Surrogate-model predictions for known or invented materials (not first-principles results):

We ran ML-r²SCAN+rVV10 with HSE06 band edges on ZrTe2(0001) (P-3m1)/GaP(110) (F-43m) (remark: this method failed a lab check) and found that its n-type barrier height is 1.5 eV.

We ran ML-r²SCAN+rVV10 with HSE06 band edges on Nb3B2(110) (P4/mbm)/TiNb3O6(10-11) (R-3) (remark: this method failed a lab check) and found that its n-type barrier height is 0.5 eV.